These calculated values have been blurred a little, so none is exact.

This section concerns As in place of N at the interface of Al0.25Ga0.75N on GaN(0001) (2.85×10¹⁴ per cm²), whose band offset shift (Al₀.₂₅Ga₀.₇₅N − GaN) in approximate HSE is about -0.2 eV.
For the metastable transition level ε(0/1-) measured from the VBM for the complex formed by substitutional Mg on the Zn site and a Ga vacancy (Mg_{Zn}–V_{Ga}) in InGaZnO₄ (IGZO) (P2/m, an ordered alloy) (remark: the host may rearrange around Mg_Zn–v_Ga(0)), the approximate r²SCAN value is about 0.47 eV.
The segregation energy from bulk Ge for sulfur substituted for germanium or silicon at the interface of Ge grown on Si(110) (0.8×10¹⁴ per cm²), according to approximate r²SCAN, is about 0.11 eV.
The approximate r²SCAN functional places the free energy change per solute atom on segregation from the bulk to grain boundaries for Ru with Pb in solid solution (400 K) at -0.98 eV.
Within approximate r2SCAN (Ansatz, unrelaxed), the electron Schottky barrier shift ΔφBn for In for Si in plane 3 (site 1, with 4 Si as neighbours) at a contact of amorphous Ti0.50Si0.50 on Si, sample 3 comes to about 0.40 eV.
With approximate r²SCAN, the diffusional activation energy for vacancy-mediated Ge diffusion on the Ti sublattice in Ti (titanium) (P6₃/mmc, hcp) is 3.06 eV.
This section concerns Bi in place of Ge or Si at the interface of Si0.75Ge0.25 on Si(110) (0.6×10¹⁴ per cm²) (remark: the alloy is an ordered stand-in), whose segregation energy E_seg from the Si₀.₇₅Ge₀.₂₅ interior in approximate r²SCAN is about 0.05 eV.
For B in place of Al or Ga at the interface of AlAs on GaAs(001) (0.78×10¹⁴ per cm²), we find the approximate r²SCAN band offset shift (AlAs − GaAs) to be about 0.01 eV.
Turning to Sn migration by the vacancy mechanism in Ru (P63/mmc, hcp, on Ru's site, paired with a vacancy of Ru), the approximate r²SCAN solute–vacancy binding energy Eb (Eb > 0 for attraction) amounts to about 0.63 eV.
Estimated barrier height for electrons going from the substrate to the film for the Fm3̄m MgS (100)/F4̄3m GaSb (110) heterointerface (approximate r2SCAN+rVV10 with HSE06 band edges): 2.14 eV.
Evaluating the Eb for neutral defects (energy released on pairing) for the complex formed by substitutional C on the Al site and substitutional Ti on the Al site (C_{Al}–Ti_{Al}) in α-aluminum oxide (R3̄c) (remark: C_Al–Ti_Al(0) has rearranged away from the named sites) with approximate HSE gives 1.54 eV.
In this work, the transition level ε(2+/0) measured from the VBM for the complex formed by substitutional Mg on the Al site and an Al vacancy (Mg_{Al}–V_{Al}) in rhombohedral LAO (R3̄c) (remark: the host may rearrange around Mg_Al–v_Al(+2); the host may rearrange around Mg_Al–v_Al(0)) at the approximate HSE level is 0.0 eV.
Approximate HSE puts the transition level ε(1+/0) measured down from the CBM for Hf on Al's site next to Zn on Al's site in alpha-Al2O3 (R-3c) at 7.49 eV.
Approximate r²SCAN highest saddle-point energy for solute jumps for vacancy-mediated Mg diffusion on the Al sublattice in AlN (aluminum nitride) (q = -4) (remark: The guest and the vacancy have formal charges of one sign, so they may repel, and be kept together only by the definition): about 1.79 eV.
For the complex formed by substitutional Ti on the In site and interstitial O (Ti_{In}–Oᵢ) in bixbyite indium(III) oxide, the approximate HSE Eb for neutral defects (energy released on pairing) is about 0.62 eV.
